Estimates for ideal, clean interfaces

orthorhombic AuSn₄(010) with a fcc copper(111) overlayer
functional: surrogate r2SCAN+rVV10
interface separation energy: 1.9 J m-2

orthorhombic Ru₅Si₃(110) with a tetragonal MnPd(101) overlayer
functional: surrogate r2SCAN+rVV10
interface separation energy: 4 J m-2

P6/mmm NbAu2(10-10) on P42/mnm GeO2(100)
functional: surrogate r2SCAN+rVV10
remark: this method failed a lab check: work of separation
interface separation energy: 2.5 J m-2

rhombohedral Ga₃PO₇(112̄0) with a face-centered cubic platinum(100) overlayer
functional: surrogate r2SCAN+rVV10
remark: this method failed a lab check: work of separation
interface separation energy: 2 J m-2

trigonal thulium oxysulfide (0001) with a hexagonal copper(II) sulfide (0001) overlayer
functional: surrogate r2SCAN+rVV10
remark: this method failed a lab check: work of separation
interface separation energy: 1.5 J m-2

Fm-3m Pt(110) on P2/c ZnWO4(010)
functional: surrogate r2SCAN+rVV10
remark: this method failed a lab check: work of separation
interface separation energy: 1.1 J m-2

Pm-3m ScAl3(100) on C2/c SrAl4O7(110)
functional: surrogate r2SCAN+rVV10
remark: this method failed a lab check: work of separation
interface separation energy: 1.6 J m-2

Sr(111) on WSi-ended W5Si3(110) (W5Si3 structure)
functional: surrogate r2SCAN+rVV10
remark: this method has passed no lab check, and failed one on pairs that react
work of interfacial separation per unit area: 2.1 J m-2

NaCl-type potassium hydride (100) with an A15 tungsten(100) overlayer
functional: surrogate r2SCAN+rVV10
remark: this method failed a lab check: work of separation
interface separation energy: 1.2 J m-2

cerium(111) on a ζ-Fe2N-structured ditungsten carbide (101) substrate
functional: surrogate r2SCAN+rVV10
remark: this method has passed no lab check, and failed one on pairs that react
work of interfacial separation per unit area: 4 J m-2

β-ZrMo₂O₈(201̄) with a WC-type zirconium monotelluride (112̄0) overlayer
functional: surrogate r2SCAN+rVV10
remark: this method failed a lab check: work of separation
interface separation energy: 1.8 J m-2

cubic LaPt₂(100) with a body-centered cubic lithium(100) overlayer
functional: surrogate r2SCAN+rVV10
interface separation energy: 2.1 J m-2